Machine-learning estimates, not calculations

ML-estimated HSE run on zircon-type ZrSiO₄, beryllium replacing zirconium next to lanthanum replacing zirconium (remark: shallow levels aren't counted) finished: (2-/3-) level's depth below the conduction band minimum = 4.5 eV
ML-estimated HSE run on beta-silicon nitride in P6₃/m, no. 176, oxygen replacing nitrogen next to rhenium replacing silicon (remark: shallow levels aren't counted) finished: (2+/+) level's depth below the conduction band minimum = 4.1 eV
surrogate r²SCAN run on bixbyite scandium oxide, Vac_O-mediated As_O diffusion, 1+ charge state finished: migration barrier = 2.24 eV
ML-estimated HSE run on polar orthorhombic hafnium oxide in Pca2₁, no. 29, aluminum replacing hafnium next to the copper interstitial (remark: shallow levels aren't counted) finished: (2+/+) level relative to the valence band maximum = 0.8 eV
ML-HSE run on 2H-tungsten diselenide, aluminum replacing tungsten next to gallium replacing tungsten (remark: shallow levels aren't counted) finished: (0/-) level's depth below the conduction band minimum = 1.16 eV
ML-estimated HSE run on AlAs (aluminum arsenide), zirconium replacing aluminum next to an aluminum vacancy defect (remark: shallow levels aren't counted) finished: (0/-) level's depth below the conduction band minimum = 1.33 eV
surrogate HSE run on α-quartz GeO2 in P3121, Li on Ge's site next to interstitial F finished: association energy for Fermi energy at mid-gap (energy cost of separating the pair) = 0.79 eV
ML-predicted HSE run on AlN (aluminum nitride), titanium replacing aluminum next to the hydrogen interstitial finished: association energy for Ti_Al⁺ + Hᵢ⁻ ⇌ (Ti_Al-Hᵢ)⁰ (energy cost of separating the pair) = 1.43 eV
ML-estimated HSE run on monoclinic zirconia in P2₁/c, no. 14, chlorine replacing oxygen next to indium replacing zirconium finished: association energy for neutral defects (energy cost of separating the pair) = 5.14 eV
ML-predicted HSE run on 4H-silicon carbide, boron replacing carbon next to magnesium replacing silicon finished: association energy for Fermi energy at the conduction band edge (energy cost of separating the pair) = -1.76 eV
surrogate HSE run on HfZrO4 in Pc, K on Zr's site next to interstitial Na, an ordered alloy finished: association energy for K_Zr⁰ + Naᵢ⁺ ⇌ (K_Zr-Naᵢ)⁺ (energy cost of separating the pair) = 0.38 eV
estimated HSE run on beta-gallium oxide in C2/m, no. 12, manganese replacing gallium next to a gallium interstitial finished: association energy for Mn_Ga⁻ + Gaᵢ²⁺ ⇌ (Mn_Ga-Gaᵢ)⁺ (energy cost of separating the pair) = 1.72 eV
ML-predicted HSE run on GaN (gallium nitride), lanthanum replacing gallium next to the oxygen interstitial (remark: shallow levels aren't counted) finished: (2+/+) level's depth below the conduction band minimum = 3.1 eV
ML-predicted HSE run on α-quartz silica, strontium replacing silicon next to zinc replacing silicon finished: association energy for Sr_Si⁰ + Zn_Si⁻ ⇌ (Sr_Si-Zn_Si)⁻ (energy cost of separating the pair) = 2.08 eV
ML-predicted HSE run on GaP (gallium phosphide), hydrogen interstitial next to the lithium interstitial finished: association energy for Hᵢ⁻ + Liᵢ⁺ ⇌ (Hᵢ-Liᵢ)⁰ (energy cost of separating the pair) = 0.93 eV
ML-r²SCAN run on zincblende boron arsenide, molybdenum interstitial migration, 2+ charge state finished: migration barrier = 2.5 eV
ML-HSE run on GaAs (gallium arsenide), chlorine replacing arsenic next to an arsenic vacancy defect finished: association energy for Fermi energy at the valence band edge (energy cost of separating the pair) = -0.27 eV
ML-predicted HSE run on alpha-Al2O3 in R-3c, Be on Al's site next to La on Al's site (remark: shallow levels aren't counted) finished: (2+/+) level relative to the valence band maximum = 0.51 eV
estimated HSE run on zincblende SiGe in F4̄3m, no. 216, beryllium interstitial next to the manganese interstitial, ordered alloy finished: association energy for Fermi energy at mid-gap (energy cost of separating the pair) = 0.83 eV
estimated HSE run on BN in F-43m, Li on B's site next to Sb on B's site finished: association energy for Li_B⁰ + Sb_B²⁺ ⇌ (Li_B-Sb_B)²⁺ (energy cost of separating the pair) = 1.34 eV
estimated r²SCAN run on Ni (nickel), Vac_Ni-mediated K_Ni diffusion finished: migration barrier = 1.68 eV
ML-predicted HSE run on wurtzite ZnO in P63mc, Ag on Zn's site next to Sc on Zn's site (remark: shallow levels aren't counted) finished: (+/0) level relative to the valence band maximum = 0.72 eV
estimated r²SCAN run on Ir (iridium), Vac_Ir-mediated Se_Ir diffusion finished: migration barrier = 2.1 eV
surrogate HSE run on C in Fd-3m, Mg on C's site next to Zn on C's site (remark: shallow levels aren't counted) finished: (-/2-) level relative to the valence band maximum = 4.11 eV
surrogate HSE run on bixbyite indium oxide, phosphorus interstitial migration, 1- charge state finished: migration barrier = 1.73 eV
surrogate HSE run on wurtzite beryllium oxide in P6₃mc, no. 186, sodium replacing beryllium next to silicon replacing beryllium finished: association energy for Na_Be⁻ + Si_Be⁰ ⇌ (Na_Be-Si_Be)⁻ (energy cost of separating the pair) = 0.39 eV
ML-estimated HSE run on 2H-MoS2 in P63/mmc, Ni on Mo's site next to interstitial Be finished: association energy for Fermi energy at mid-gap (energy cost of separating the pair) = 1.79 eV
estimated HSE run on Si (silicon), lithium interstitial next to the manganese interstitial finished: association energy for Fermi energy at the valence band edge (energy cost of separating the pair) = -0.45 eV
ML-predicted HSE run on InGaZnO₄ (IGZO) in P2/m, no. 10, cadmium replacing zinc next to tellurium replacing oxygen, ordered alloy finished: association energy for Fermi energy at mid-gap (energy cost of separating the pair) = 0.1 eV
surrogate HSE run on MgO (magnesium oxide), titanium replacing magnesium next to the vanadium interstitial (remark: shallow levels aren't counted) finished: (2+/+) level relative to the valence band maximum = 4.18 eV
ML-predicted HSE run on anatase titanium dioxide in I4₁/amd, no. 141, potassium replacing titanium next to nitrogen replacing oxygen (remark: shallow levels aren't counted) finished: (4+/2+) level relative to the valence band maximum = 1.82 eV
ML-predicted HSE run on CuAu-I ordered InGaAs2 in P-4m2, Hf on In's site next to interstitial H, an ordered alloy finished: association energy for Hf_In⁺ + Hᵢ⁺ ⇌ (Hf_In-Hᵢ)²⁺ (energy cost of separating the pair) = -0.24 eV